Estimates from a network trained on simulations.

When MoPd (P-3m1) is calculated with ML-r2SCAN, the width of hyperbolic range is 0.000 eV.
When rhombohedral Cu9Ta (R-3) is calculated with ML-r2SCAN, the width of hyperbolic range is 0.000 eV.
We ran ML-r2SCAN on tetragonal La2Pd3Al4Au (P-4m2) and found that its width of hyperbolic range is 0.000 eV.
When BaNaSr3Ag3Bi8 (P4/nmm) is calculated with ML-r2SCAN+rVV10, the width of hyperbolic range is 0.732 eV.
When tetragonal Zr8Co3As4Pd6Rh (P4/mmm) is calculated with ML-r2SCAN, the width of hyperbolic range is 0.000 eV.
We ran ML-r2SCAN on orthorhombic La3MoC3 (Cmcm) and found that its width of hyperbolic range is 0.001 eV.
When tetragonal Be12AlNi3Ag2Ge6 (P4/mmm) is calculated with ML-r2SCAN, the width of hyperbolic range is 0.000 eV.
When orthorhombic SrCrGa2Si (Imm2) is calculated with ML-r2SCAN, the width of hyperbolic range is 0.000 eV.